Approximate values from a learned model for possibly hypothetical materials:

| formula | method | remark | φBn [eV] |
|---|---|---|---|
| face-centered cubic Au(110) on Al2ZrTe5(010) (Cmcm) | ML-r2SCAN+rVV10 with HSE06 band edges | this method failed a lab check | 0.24 |
| face-centered cubic Th(100) on tetragonal BiOF(001) | ML-r2SCAN+rVV10 with HSE06 band edges | this method failed a lab check | 0.73 |
| P-62m Pt2Ge(10-10) on P21/c La2SiO5(100) | ML-r2SCAN+rVV10 with HSE06 band edges | this method failed a lab check | 3.13 |
| hexagonal HfB2(10-11) on cubic CdSe(100) | ML-r2SCAN+rVV10 with HSE06 band edges | this method failed a lab check | 0.16 |
| Fm-3m Au(100) on P-31m BaSb2O6(11-20) | ML-r2SCAN+rVV10 with HSE06 band edges | this method failed a lab check | 1.94 |
| rhombohedral PdCoO2(0001) on rhombohedral CrCl3(0001) | ML-r2SCAN+rVV10 with HSE06 band edges | this method failed a lab check | 0.98 |
| body-centered cubic V(110) on tetragonal LaCuOS(001) | ML-r2SCAN+rVV10 with HSE06 band edges | this method failed a lab check | 1.36 |
| C2/m CuAl(001) on I-42d AgAlSe2(110) | ML-r2SCAN+rVV10 with HSE06 band edges | this method failed a lab check | 0.75 |
| tetragonal TaAs(103) on rhombohedral NdAlO3(0001), lattice match 4 | ML-r2SCAN+rVV10 with HSE06 band edges | this method failed a lab check; 4f levels left out | 1.50 |
| tetragonal MoSi2(101) on cubic ZnSe2(100) | ML-r2SCAN+rVV10 with HSE06 band edges | this method failed a lab check | 1.25 |
| tetragonal ZrAl3(101) on tetragonal BaO2(001) | ML-r2SCAN+rVV10 with HSE06 band edges | this method failed a lab check | 1.94 |
| 3C-Ag(111) on monoclinic Cu2SnS3(010) | ML-r2SCAN+rVV10 with HSE06 band edges | this method failed a lab check | 0.00 |
| tetragonal Ti5Si4(001) on orthorhombic LaYO3(100) | ML-r2SCAN+rVV10 with HSE06 band edges | this method failed a lab check | 2.35 |
| hexagonal MoP(0001) on tetragonal Ba2PbO4(001) | ML-r2SCAN+rVV10 with HSE06 band edges | this method failed a lab check | -0.27 |
| trigonal Ti2O(0001) on trigonal BaSb2O6(10-12) | ML-r2SCAN+rVV10 with HSE06 band edges | this method failed a lab check | 0.44 |
| tetragonal TaP(001) on orthorhombic Sb2Se3(100), lattice match 2 | ML-r2SCAN+rVV10 with HSE06 band edges | this method failed a lab check | 0.73 |